Task: estimate the ML-r2SCAN result for Sc3Ge [P42/n].
Answer: E_form -0.58 eV per atom

Task: estimate the ML-r2SCAN result for Ra2Mg17 [R-3m].
Answer: E_form -0.02 eV per atom

Task: estimate the ML-r2SCAN result for rhombohedral AgLuGaTi2N5 [#160].
Answer: E_form -1.18 eV per atom

Q: What does ML-r2SCAN give for Cs3VS4 [I-43m]?
A: The E_form is -1.42 eV per atom.

Q: What does ML-r2SCAN+U give for cubic Ho3Ga3Cr2O12 (holmium gallium chromium oxide) [#230]?
A: The E_form is -2.99 eV per atom.

Q: What does ML-r2SCAN+rVV10 give for orthorhombic AgInCrTe3 (silver indium chromium telluride) [#25]?
A: The E_form is -0.27 eV per atom.

Q: What does ML-r2SCAN give for monoclinic Y2ScAlO6 (yttrium scandium aluminum oxide) [#14]?
A: The E_form is -3.75 eV per atom.

Task: estimate the ML-r2SCAN result for hexagonal Sr6Mn8Al3Bi4Rh3 [#194].
Answer: E_form -0.51 eV per atom